ML-r2SCAN+rVV10 with HSE06 band edges gives an In2O3(100)/GeS(001) heterostructure a hole barrier from In2O3 into GeS of -2.59 eV.
ML-r2SCAN+rVV10 with HSE06 band edges predicts that a BaNb2O6(021)/NaCl(100) heterostructure, coincidence cell 2 has a hole barrier from BaNb2O6 into NaCl of -0.03 eV.
ML-r2SCAN+rVV10 with HSE06 band edges predicts that a MnO2(101)/SrGeTeO6(0001) heterostructure has a hole barrier from MnO2 into SrGeTeO6 of -0.54 eV.
ML-r2SCAN+rVV10 with HSE06 band edges predicts that a BaSrTi2O6(100) [perovskite (110)]/Li2O(111) heterostructure has a hole barrier from BaSrTi2O6 into Li2O of -1.13 eV.